Estimates for ideal, clean interfaces

hexagonal Cd(10$\bar{1}$1) deposited on fcc Pd(110) by ML-estimated r2SCAN+rVV10 -> ideal work of separation 3.56 J m-2
cubic Rb$_{2}$Se(111) deposited on trigonal SnSe$_{2}$(0001) by ML-estimated r2SCAN+rVV10 -> ideal work of separation 0.24 J m-2
orthorhombic Pb$_{3}$O$_{4}$(110) deposited on orthorhombic SrGd$_{2}$O$_{4}$(100) by ML-estimated r2SCAN+rVV10 -> ideal work of separation 1.06 J m-2
hexagonal TiSe(10$\bar{1}$0) deposited on cubic V$_{3}$Sn(100) by ML-estimated r2SCAN+rVV10 -> ideal work of separation 2.06 J m-2
Im-3m K(100) on P4/mmm CoPt(101) by ML-estimated r2SCAN+rVV10 -> ideal work of separation 1.49 J m-2
Fm-3m Al(111) on Fd-3m ZrW2(110) by ML-estimated r2SCAN+rVV10 -> ideal work of separation 4.39 J m-2
orthorhombic FeAl$_{6}$(001) deposited on Cu3Au-type PaIr$_{3}$(110) by ML-estimated r2SCAN+rVV10 -> ideal work of separation 5.25 J m-2
orthorhombic SrSn(001) deposited on hexagonal LiPd(10$\bar{1}$1) by ML-estimated r2SCAN+rVV10 -> ideal work of separation 1.66 J m-2
orthorhombic NiSi(001) deposited on rhombohedral NaInSe$_{2}$(11$\bar{2}$0) by ML-estimated r2SCAN+rVV10 (remark: this method failed a lab check: work of separation) -> ideal work of separation 1.17 J m-2
Pnma Pt3Ge2(100) on R-3m SrSn2As2(0001) by ML-estimated r2SCAN+rVV10 -> ideal work of separation 1.74 J m-2
TiAl-terminated antiperovskite-type Ti$_{3}$AlN(111) with an Au(111) overlayer by ML-estimated r2SCAN+rVV10 (remark: this method has passed no lab check, and failed one on pairs that react) -> ideal work of separation 3.32 J m-2
half-Heusler TmNiSb(110) deposited on pyrochlore La$_{2}$Zr$_{2}$O$_{7}$(110) by ML-estimated r2SCAN+rVV10 -> ideal work of separation 1 J m-2
wolframite-type ZnWO$_{4}$(010) with a Pt$_{3}$Sn(111) overlayer by ML-estimated r2SCAN+rVV10 (remark: this method failed a lab check: a work of adhesion's change between two substrates) -> ideal work of separation 0.74 J m-2
CuAl2-type Ni$_{2}$B(112) with a Ti(0001) overlayer by ML-estimated r2SCAN+rVV10 (remark: this method has passed no lab check, and failed one on pairs that react) -> ideal work of separation 5.24 J m-2
hexagonal CdS(0001)A deposited on hexagonal MgTe(11$\bar{2}$0) by ML-estimated r2SCAN+rVV10 -> ideal work of separation 0.36 J m-2
cubic Nb$_{3}$Sn(110) deposited on bcc K(110) by ML-estimated r2SCAN+rVV10 -> ideal work of separation 1.15 J m-2